At the ML-r2SCAN+rVV10 shifted to the HSE06 gap level, ordered TlAlSe1.5S0.5 (#5) shows an Abbe number of 9.0.